Surrogate-model predictions

According to ML-r2SCAN+rVV10, hexagonal vanadium aluminum carbide (0001) grown on TiSi2-type RuAl₂(111) (remark: this method failed a lab check: work of separation) has a work of separation of 3.63 J/m^2. According to ML-r2SCAN+rVV10, CsCl-type thorium monotelluride (110) grown on cubic aluminum arsenide (110) (remark: this method failed a lab check: work of separation) has a work of separation of 1.41 J/m^2. According to ML-r2SCAN+rVV10, fcc aluminum(111) grown on orthorhombic V₆Si₅(010) has a work of separation of 3.07 J/m^2. According to ML-r2SCAN+rVV10, the interface between magnesium(0001) and pseudobrookite-type tantalum(V) nitride (011) (remark: this method failed its lab check) has a work of separation of 1.33 J/m^2. At the ML-r2SCAN+rVV10 level, bcc chromium(100) grown on rock-salt thorium monophosphide (100) shows a work of separation of 2.31 J/m^2. At the ML-r2SCAN+rVV10 level, tetragonal tungsten disilicide (110) grown on cubic LaRu₂(100) shows a work of separation of 3.6 J/m^2. According to ML-r2SCAN+rVV10, bcc molybdenum(100) grown on rock-salt gadolinium antimonide (100) has a work of separation of 3.45 J/m^2. At the ML-r2SCAN+rVV10 level, monoclinic hafnium tritelluride (001) grown on hexagonal Ta₂AlC(0001) shows a work of separation of 2.14 J/m^2. According to ML-r2SCAN+rVV10, hexagonal PtSn(101̄0) grown on orthorhombic Bi₂TeO₅(100) (remark: this method failed a lab check: work of separation) has a work of separation of 0.51 J/m^2. According to ML-r2SCAN+rVV10, Al3Sc(111) on MgCO3(10−14) (calcite structure) (remark: this method failed a lab check: a work of adhesion's change between two substrates) has a work of separation of 0.5 J/m^2. At the ML-r2SCAN+rVV10 level, η′-Cu₆Sn₅(001) grown on cubic lanthanum aluminate (110) (remark: this method failed a lab check: work of separation) shows a work of separation of 0.99 J/m^2. According to ML-r2SCAN+rVV10, Be(0001) on SrF2(110) (fluorite structure) (remark: this method failed a lab check: a work of adhesion's change between two substrates) has a work of separation of 0.31 J/m^2. According to ML-r2SCAN+rVV10, monoclinic zirconium tritelluride (001) grown on rhombohedral bismuth(0001) has a work of separation of 0.4 J/m^2. According to ML-r2SCAN+rVV10, the interface between AgMg(110) and lithiophosphate-type lithium phosphate (010) (remark: this method failed a lab check: a work of adhesion's change between two substrates) has a work of separation of 0.53 J/m^2. According to ML-r2SCAN+rVV10, orthorhombic V₃B₄(112) grown on AlB2-type yttrium disilicide (112̄0) has a work of separation of 2.61 J/m^2. According to ML-r2SCAN+rVV10, fluorite thorium dioxide (111) grown on β-BaO₂H₂(001) has a work of separation of 0.97 J/m^2. At the ML-r2SCAN+rVV10 level, the interface between gallium(010) and titanium disilicide (111) (C49 type) (remark: this method has passed no lab check, and failed one on pairs that react) shows a work of separation of 1.79 J/m^2. At the ML-r2SCAN+rVV10 level, the interface between CuZn(110) and Sn-terminated 211 MAX-type zirconium tin carbide (0001) (remark: this method has passed no lab check, and failed one on pairs that react) shows a work of separation of 2.25 J/m^2. At the ML-r2SCAN+rVV10 level, Cmcm YGe3(010) on Fm-3m NaCl(100) (remark: this method failed a lab check: work of separation) shows a work of separation of 0.85 J/m^2. According to ML-r2SCAN+rVV10, Pca21 ZrO2(100) on I4/mmm Ca4P2O(001) has a work of separation of 1 J/m^2. At the ML-r2SCAN+rVV10 level, tetragonal NbPd₃(112) grown on titanium disilicide (010) [Fddd] shows a work of separation of 3.63 J/m^2. According to ML-r2SCAN+rVV10, rhombohedral Ba₃As₂O₈(011̄2) grown on orthorhombic indium monosulfide (100) has a work of separation of 0.55 J/m^2. At the ML-r2SCAN+rVV10 level, monoclinic bismuth diselenide (100) grown on cubic barium fluoride (110) shows a work of separation of 0.46 J/m^2. According to ML-r2SCAN+rVV10, the interface between rhodium(001) and Sr-terminated orthorhombic perovskite-type strontium hafnate (101) (remark: this method failed a lab check: a work of adhesion's change between two substrates) has a work of separation of 1.33 J/m^2. At the ML-r2SCAN+rVV10 level, perovskite lanthanum rhodate (110) grown on wurtzite-derived Mg₂PN₃(100) shows a work of separation of 2.17 J/m^2. At the ML-r2SCAN+rVV10 level, hexagonal tantalum diboride (101̄1) grown on α-Mg₃Sb₂(101̄1) (remark: this method failed a lab check: work of separation) shows a work of separation of 1.03 J/m^2. At the ML-r2SCAN+rVV10 level, cubic zinc selenide (110) grown on trigonal SrMg₂Bi₂(0001) shows a work of separation of 0.63 J/m^2. According to ML-r2SCAN+rVV10, CsCl-type TmTl(100) grown on hexagonal PtSb(101̄1) has a work of separation of 3.4 J/m^2. At the ML-r2SCAN+rVV10 level, cubic strontium titanate (100) grown on orthorhombic La₃TaO₇(001) shows a work of separation of 1.9 J/m^2. At the ML-r2SCAN+rVV10 level, Fd-3m NdPt2(100) on I-4 ZnAl2Se4(001) (remark: this method failed a lab check: work of separation) shows a work of separation of 2.01 J/m^2. At the ML-r2SCAN+rVV10 level, bcc sodium(110) grown on rhombohedral germanium telluride (112̄0) (remark: this method failed a lab check: work of separation) shows a work of separation of 0.85 J/m^2. According to ML-r2SCAN+rVV10, P4mm BaTiO3(100) on I-42m Cu2HgGeS4(001) has a work of separation of 0.87 J/m^2.